Learned estimates of DFT results.

formula & space group & method & remark & estimated band gap E$_g$ [eV] \\
\hline
GeSbTe$_8$Ti$_2$ & P4/m & ML-HSE06 hybrid DFT & - & 0.0 \\
NZP-type cesium zirconium phosphate & - & ML-HSE06 hybrid DFT & - & 6.4 \\
Al$_7$MnMo$_{12}$O$_{48}$ & P1 & ML-HSE06 hybrid DFT & - & 3.1 \\
Sn3Nb4O16 & I-43m & ML-HSE06 hybrid DFT & - & 4.6 \\
F$_5$LiRh & C2/c & ML-HSE06 hybrid DFT & - & 2.4 \\
C$_5$H$_8$I$_4$O$_6$ & Pmmm & ML-HSE06 hybrid DFT & - & 2.5 \\
Li$_4$S$_3$Se$_9$Ta$_4$ & C2/m & ML-HSE06 hybrid DFT & - & 0.8 \\
BeCaO$_5$Pr$_2$ & R3m & ML-HSE06 hybrid DFT & 4f levels left out & 4.7 \\